Estimates from a network trained on simulations for real and hypothetical materials:

[ML-HSE06 on a learned potential's paths] Bi2OSe2 (P4/nmm), Bi vacancy hopping, ion charge: 3, path: the easiest: activation barrier for hopping = 0.8 eV
[ML-r²SCAN on a learned potential's paths] Ru (P-31m), Ru migration by the vacancy mechanism, path: the easiest: activation barrier for hopping = 2.0 eV
[ML-r²SCAN+rVV10 on a learned potential's paths] VMn3Se4 (F-43m), interstitial Se (Se_i) diffusion, path: the easiest: activation barrier for hopping = 0.4 eV
[ML-r²SCAN on a learned potential's paths] Be4Mg3Te7 (P2_1), interstitial Be (Be_i) diffusion, ion charge: 1, path: the easiest: activation barrier for hopping = 0.5 eV
[ML-r²SCAN on a learned potential's paths] RhLaSr3O6 (R-3c), interstitial Sr (Sr_i) diffusion, ion charge: 2, path: the easiest: activation barrier for hopping = 0.3 eV
[ML-r²SCAN+U on a learned potential's paths] CdCuO2 (C2/m), Cd vacancy hopping, ion charge: 2, path: the easiest: activation barrier for hopping = 1.0 eV
[ML-HSE06 on a learned potential's paths] Cr2ScKO8 (I-4m2), K vacancy hopping, ion charge: 1, path: the easiest: activation barrier for hopping = 1.4 eV
[ML-r²SCAN on a learned potential's paths] Ni (Fm-3m), Ni migration by the vacancy mechanism, path: the easiest: activation barrier for hopping = 1.2 eV